Estimated by a model fitted to DFT

Ta2C(01-11) on a ZrGeTe4(010) substrate by ML-predicted r2SCAN+rVV10 (remark: this method failed a lab check: work of separation) -> W_sep 1.35 J/m²
PdSi(101) on a SiSe2(010) substrate by ML-predicted r2SCAN+rVV10 (remark: this method failed a lab check: work of separation) -> W_sep 0.56 J/m²
HoS(100) on a Cu2CdSnTe4(001) substrate by ML-predicted r2SCAN+rVV10 (remark: this method failed a lab check: work of separation) -> W_sep 0.95 J/m²
Nb2GaC(0001) on a Bi2O3(010) substrate by ML-predicted r2SCAN+rVV10 (remark: this method failed a lab check: work of separation) -> W_sep 1.82 J/m²